formula; theory; remark; W_sep (unrelaxed) [J/m^2]
Pt3Pd on amorphous ZrO2 with 7 O/nm² between them; ML-r²SCAN; a learned potential made the glass; 2.00